# Estimates from a network trained on simulations for possibly hypothetical materials

ML-r2SCAN+rVV10 with HSE06 band edges run on hexagonal Sc₅Si₃(101̄0) deposited on tetragonal Sr₂ZnN₂(001) (remark: this method failed a lab check) finished: Schottky barrier Φn = 0.26 eV
ML-r2SCAN meta-GGA run on AcCuO₃ (actinium copper oxide) (Pm3̄m), (211) surface plane finished: γ_surf = 1.31 J/m²
ML-r2SCAN meta-GGA run on Zn2Ti2GeO8 (C2/m) finished: hole effective mass mh* = 2.48 mₑ
ML-HSE06 with spin–orbit coupling run on SiGe (Ge content 75%)/SiGe (Ge content 18.75%) heterojunction grown on Si₀.₈₇₅Ge₀.₁₂₅(110) (remark: this method failed a lab check) finished: conduction band offset (Si₀.₈₁₂₅Ge₀.₁₈₇₅ relative to Si₀.₂₅Ge₀.₇₅) = -0.12 eV
ML-r2SCAN+rVV10 run on non-crystalline 64.9SnO₂-25.7Nb₂O₅-9.5Al₂O₃ (mol%) (remark: a learned potential made the glass) finished: E = 108 GPa
ML-r2SCAN meta-GGA run on Mn (I4̄3m), isolated S impurity finished: E_sol relative to the pure solute element = -0.59 eV
ML-r2SCAN meta-GGA run on Be2Os(CN)6 (Cmce), at 300 K finished: monoisotopic lattice thermal conductivity = 4.1 W m⁻¹ K⁻¹
ML-r2SCAN with HSE06's shift run on non-crystalline 46.6Ta₂O₅-22.9La₂O₃-30.5HfO₂ (mol%) (remark: a learned potential made the glass; this method failed a lab check) finished: estimated Tauc gap energy ET = 4.93 eV
ML-r2SCAN+rVV10 with HSE06 band edges run on β-NaFeO2-structured MgSiN₂(010)–CuAu(101) interface finished: Schottky barrier Φn = 3.20 eV
ML-r2SCAN+rVV10 run on non-crystalline Al₀.₇₉Hf₀.₂₁O₁.₂₆₉N₀.₂₂₄ (remark: a learned potential made the glass) finished: density = 4.90 g/cm³
ML-r2SCAN meta-GGA run on K3RbSn2F16 (P31m) finished: hole effective mass mh* = 26.8 mₑ
ML-r2SCAN meta-GGA run on Zr-Ni-Al compound Zr₂NiAl₃ (R3̄m), single Al ↔ Ni site swap, charge: 0 finished: energy cost of swapping two nearby atoms = 0.75 eV
ML-HSE06 with spin–orbit coupling run on Si0.21875Ge0.78125/Si0.03125Ge0.96875 on GaAs(110) (remark: this method failed a lab check) finished: conduction band offset (Si₀.₀₃₁₂₅Ge₀.₉₆₈₇₅ relative to Si₀.₂₁₈₇₅Ge₀.₇₈₁₂₅) = 0.00 eV
ML-r2SCAN with HSE06 band edges run on Al₂CS (P4̄m2), F-on-S substitution (F_S), in the growth environment that most promotes this defect (remark: further charges may be stable) finished: formation energy (EF = Eg/2) = 0.27 eV
ML-r2SCAN+U and HSE06 run on GdMn₂O₄ (gadolinium manganese oxide) (Pc) finished: static dielectric constant = 18.8
ML-r2SCAN meta-GGA run on Ta₁₅Si₁₂Mo₅C₄ (Cm) finished: plasma frequency ωp = 2.60 eV
ML-HSE06 hybrid DFT run on ordered SrCd₀.₅Zn₀.₅S₂ (I4̄2m), vacancy on the Zn sublattice (V_Zn) (remark: further charges may be stable) finished: (0/−) thermodynamic transition level above the valence band edge = 1.01 eV
ML-r2SCAN meta-GGA run on SnHgSe2 (Pmn21) finished: shear modulus G = 10.9 GPa
ML-r2SCAN meta-GGA run on Sr₂K₄SiP₄ (Cc), (301̄) surface plane finished: γ_surf = 0.42 J/m²
ML-r2SCAN+rVV10 run on non-crystalline Ge₃₃Ga₂₁Te₃₅Se₁₁ (remark: a learned potential made the glass) finished: E = 37.0 GPa
ML-r2SCAN meta-GGA run on AlW on amorphous Al2O3 with 4.5 O/nm² between them (remark: a learned potential made the glass; this method failed a lab check) finished: effective work function of the metal on the dielectric = 4.02 eV
ML-r2SCAN+rVV10 run on non-crystalline Zr₀.₅₃Hf₀.₄₇O₁.₅₈₁N₀.₂₇₉ (remark: a learned potential made the glass) finished: density = 7.51 g/cm³
ML-r2SCAN with HSE06 band edges run on ordered Mg₂.₅Zn₀.₅Sb₂ (P3m1), Sb interstitial (Sbᵢ) (remark: further charges may be stable) finished: (0/−) thermodynamic transition level above the valence band edge = 0.29 eV
ML-r2SCAN meta-GGA run on non-crystalline C₄₄La₄₃N₁₃ (mass density 2.965 g cm⁻³) (remark: a learned potential made the glass) finished: dielectric constant κ (static) = 18.3